SrIn6Sn4 in P-6m2, (30-31) surface by an ML model of the study of adsorption in HSE06+D4 (starting from r2SCAN's structures) -> adsorption energy of H by HSE06+D4 0.07 eV
Ta$_{21}$Au$_{2}$C$_{7}$S$_{28}$ in R3, (10-17) face by ML-r²SCAN -> adsorption energy of H by r2SCAN -0.63 eV
La2BiC in P4/nmm, (001) surface by ML-r²SCAN -> adsorption energy of H by r2SCAN -0.06 eV
NiAu$_{3}$ in P6/mmm, (0001) face by ML-RPBE -> adsorption energy of CO by RPBE -0.45 eV